Estimated by a model fitted to DFT

Q: What does ML-r2SCAN+rVV10 give for C2/c BiVO4(010) on I4/mmm SrO2(001)?
A: The interface separation energy is 0.79 J m-2.

Q: What does ML-r2SCAN+rVV10 give for the R-3m Ti8C5(01-12)/Fm-3m TiC(100) interface?
A: The interface separation energy is 4.48 J m-2.

Q: What does ML-r2SCAN+rVV10 give for P6/mmm ThNi2(10-10) on P6/mmm NbAu2(11-20)?
A: The interface separation energy is 3.75 J m-2.

Q: What does ML-r2SCAN+rVV10 give for the Fm-3m Au(100)/Pm-3m CsCl(110) interface (remark: this method failed a lab check: work of separation)?
A: The interface separation energy is 0.46 J m-2.